Estimates, from a fitted model

For each compound: ML-estimated band gap [eV]; ML-estimated Debye temperature [kelvins]
Na2Al2ZnS6 is 3.73 281
Zr2.25Ti0.75Ni3Sb4 is 0.15 338
In2Bi3S7I is 1.56 189
Ga0.8Al0.2CuS2 (I-42d, No. 122) is 2.61 353
Al0.9Ga0.1N is 5.67 893
S2O is 3.04 192
KCu2PS4 (I-42m) is 3.05 310
Rb2SiB6P4S22 is 3.31 250
P1.96As0.04Se3 is 2.32 182
Ta4InCo2Se12 is 0.53 204
CuAl0.5In0.5Te2 is 1.45 211
As2Se5 is 1.80 159
Cs2Cd3I8 is 3.29 98.1
NaBiSeO is 1.09 213
Na2Cd3Te4 (C2/c, No. 15) is 1.96 147
Ba2As1.2Sb0.8S5 is 1.92 217
Tl0.9In0.81Sn0.19Se2 is 1.67 148
Al0.6Ga0.4Sb is 1.31 284
PS24I3 (R3m) is 2.43 161
Rb2Zn(SnS3)2 is 2.74 192
Li2SiPbO4 (I-42m) is 4.35 364
Ru0.97Fe0.03Te2 is 0.31 332
Cs5Al(AsSe3)4 is 1.70 128
K2ZnP2O6.3S0.7 is 5.52 368
Ag2Hg3S4 is 1.78 139
Tl3WO4F is 3.39 146
NaSbS6As2 is 1.96 203
KErMgTe3 (Cmcm, No. 63) is 2.13 170
Mn4V2(Se2O7)3 is 2.57 341
Sr0.99Ca0.01O is 5.75 428
GdCaIO2 is 4.92 257
Sr3SbP is 1.29 246